Rough figures, taken from calculations and perturbed at random.

The approximate r2SCAN+rVV10 functional places the work of separation (WoS) for orthorhombic NiSi(001) on top of orthorhombic K2PtS2(011) (remark: this method failed a lab check: work of separation) at about 1.1 J/m².
Based on approximate HSE06, the E_bind (neutral defects, isolated defects minus complex) for the (Si(Ga)–V(O)) defect complex in beta-Ga2O3 (C2/m) is estimated at about -1.5 eV.
In approximate r2SCAN (VASP, relaxed), the segregation energy E_seg from the bulk associated with substitutional In on Si site 3 (3 Ni, 2 Ge and 1 Si neighbors) in plane 1 of the amorphous Ni0.50(Si,Ge)0.50/Si0.5Ge0.5 interface (sample 3) is about -0.89 eV.
Applied to a rhombohedral Ni3Se2(10-11) contact to cubic ZnAl2O4(100) (remark: this method failed a lab check: a barrier's change between two metals on one substrate), approximate r2SCAN+rVV10 with HSE06 band edges gives the Schottky barrier height for electrons as 2.6 eV.
[approximate PBE0] The E(0/-) - E_VBM for the (La(Zr)–Y(Zr)) defect complex in zircon-type ZrSiO4 is about 0.78 eV.
Using approximate r2SCAN, we find that the interfacial segregation energy (Si bulk reference) for F as an interstitial at the interface of Si0.5Ge0.5 on Si(110) (1.19×10¹⁴ per cm²) (remark: the alloy is an ordered stand-in) is -0.06 eV.
Note on Ta migration by the interstitial mechanism in HfSiO4 (I41/amd, zircon-type, charge +5): ΔEm ([0 0 1] direction) with approximate r2SCAN is about 1.04 eV.
The approximate r2SCAN functional places the single-vacancy formation energy for Ta-vacancy-assisted migration of Ta-site Zn in Ta (Im-3m, bcc) at about 3.03 eV.
The grain boundary segregation energy for the lowest-energy site for Br-doped Pt at 500 K, according to approximate r2SCAN, is about -1.6 eV.
Within the approximate r2SCAN+rVV10 with HSE06 band edges approximation, the CBO (MoS2 relative to PbF2) for a film of hexagonal MoS2(0001) on β-PbF2(111) takes the value -1.82 eV.
For reference, the approximate r2SCAN+rVV10 with HSE06 band edges VBO (As2Te3 relative to FeSi2) for a film of monoclinic As2Te3(100) on β-FeSi2(010) is about -0.4 eV.
System: a hexagonal Ta2GaC(0001) contact to trigonal GaPO4(0001) (remark: this method failed a lab check: a barrier's change between two metals on one substrate); functional: approximate r2SCAN+rVV10 with HSE06 band edges; Schottky barrier height for electrons: about 1.8 eV.
Result for a film of tetragonal BaZrN2(001) on cubic Ca3SnO(100), approximate r2SCAN+rVV10 with HSE06 band edges level, VBO (BaZrN2 relative to Ca3SnO): about -2.34 eV.
In the approximate HSE06 description of C on B's site next to a vacancy of N in BN (F-43m) (remark: C_B–v_N can rearrange into a lower defect; v_N can rearrange into a lower defect), the E_bind (neutral defects, isolated defects minus complex) is about 3.78 eV.
